At the ML-r²SCAN level, the (001) surface of AgGeTeSe (space group P21/m) shows a surface energy of 0.19 J/m2.

At the ML-HSE level, rhombohedral Gd8W9S3O48 (space group R3, #146) shows a static dielectric constant of 7.3.

At the ML-r²SCAN+rVV10 level, melt-quenched amorphous Ga0.42Pb0.31Zr0.27O1.48 (remark: a learned potential made the glass) shows a density of 6.27 g/cm³.

According to ML-r²SCAN+rVV10 with HSE06 band edges, the Sr2ZnN2(001)/BaAgP(10-10) heterojunction has a valence offset (film less substrate) of -0.48 eV.

According to ML-r²SCAN with HSE06's shift, amorphous Ti oxynitride with 43% N (remark: a learned potential made the glass; this method failed a lab check) has a predicted Tauc gap of 2.93 eV.

According to ML-HSE, orthorhombic MgTeO4 (space group Pbcn, #60) has an electronic permittivity of 3.36.

According to ML-r²SCAN, hexagonal Sc4GaC2As (space group P6_3/mmc, #194) has a formation energy of -0.81 eV/atom.

According to ML-r²SCAN, a neutral hafnium vacancy in rhombohedral Ra2Hf7O16 (space group R-3, #148) (Hf-rich limit) has a formation energy of 15.16 eV.

At the ML-r²SCAN level, SrSnTe3 (space group C2/m) shows a predicted band gap of 0.47 eV.

At the ML-r²SCAN level, a dilute Ag solute in Sn (space group Fm-3m) shows a heat of solution from its element of 0.40 eV.

At the ML-r²SCAN level, Bi and Zr on each other's sites in Zr4C2BiIn (space group P-6m2) (charge: 0) shows an energy to exchange two nearby atoms of 4.63 eV.

At the ML-r²SCAN with hybrid band edges level, amorphous Ba0.7Zr0.3O1.3 on GaN (remark: a learned potential made the glass; this method failed a lab check) shows an electron barrier of 1.37 eV.

At the ML-r²SCAN with HSE06's shift level, melt-quenched amorphous Hf0.94Mg0.06OxNy (N/(N+O) = 0.37) (remark: a learned potential made the glass; this method failed a lab check) shows a predicted Tauc gap of 3.50 eV.

At the ML-r²SCAN level, rhombohedral FeCu4H8Os (space group R-3m, #166) shows a predicted band gap of 0.47 eV.

According to ML-r²SCAN+rVV10, Ba4SrCrIn2Se10 (space group P21212) has a hole mass of 3.5 m_e.

At the ML-r²SCAN+rVV10 with HSE06 band edges level, the NaH(100)/LaInO3(001) heterojunction, fit 2 shows a valence offset (film less substrate) of 0.21 eV.

According to ML-r²SCAN, monoclinic Bi6Mo2O15 (space group C2/m, #12) has a bulk modulus of 53 GPa.

At the ML-r²SCAN level, cubic BaSrCaWO6 (space group F-43m, #216) shows an electron effective mass of 0.88 m_e.

According to ML-r²SCAN+rVV10, melt-quenched amorphous Zn0.77Na0.14Zr0.09O1.02 (remark: a learned potential made the glass) has a density of 5.14 g/cm³.

At the ML-r²SCAN+rVV10 level, monoclinic B3AsO6 (space group Cc, #9) shows a bulk modulus of 22.7 GPa.

At the ML-r²SCAN+rVV10 level, Fm-3m Rb2O(111) on F-43m CdS(111)A, fit 2 (remark: this method failed a lab check) shows a work of separation of 0.90 J/m².

At the ML-r²SCAN with HSE06's shift level, melt-quenched amorphous Ga0.51Sr0.33Hf0.16O1.415 (remark: a learned potential made the glass; this method failed a lab check) shows a predicted Tauc gap of 4.29 eV.

According to an ML model of the study of a defect (r²SCAN, against HSE06's band edges), interstitial Be in In2O3 (space group Ia-3) (remark: further charges may be stable) has a defect's formation energy in mid-gap, under the growth that favours it of -1.07 eV.

According to ML-r²SCAN, rhombohedral Hf2NbAg (space group R-3m, #166) has a shear modulus of 41.4 GPa.

At the ML-r²SCAN+rVV10 with HSE06 band edges level, monolayer ZrSe3 on Cu(111) (remark: this method failed a lab check) shows an electron barrier of 0.25 eV.

At the ML-r²SCAN+rVV10 level, cubic Hf3Se4(100) surface (space group I4_132, #214) shows a work function of 3.75 eV.

At the ML-HSE06 + SOC level, the CdS0.625Te0.375/In0.3125Al0.6875Sb heterojunction, (001) orientation, at the in-plane lattice constant of InP (remark: this method failed a lab check) shows a hole barrier from the first layer into the second of -1.13 eV.

At the ML-r²SCAN+rVV10 level, a RuAl(100)/Sm2O2S(01-11) junction (remark: this method failed a lab check) shows a work of separation of 2.13 J/m².

According to ML-r²SCAN+U, monoclinic CuMn3O4 (space group C2/m, #12) has a mean linear thermal expansion at 300 K of 9.2 ppm/K.

According to ML-r²SCAN, monoclinic Ca2WO5 (space group P2_1/c, #14) (T = 300 K) has an isotopically pure lattice thermal conductivity of 2.44 W/(m K).

According to an ML model of the bands' velocities (r²SCAN, with PBEsol's spin-orbit correction), CoSn3Te (space group C2/m) has a plasma energy in r2SCAN of 2.59 eV.

At the ML-r²SCAN level, melt-quenched amorphous Si0.46Al0.32Y0.22OxNy (N/(N+O) = 0.06) (remark: a learned potential made the glass) shows a formation energy of -3.05 eV/atom.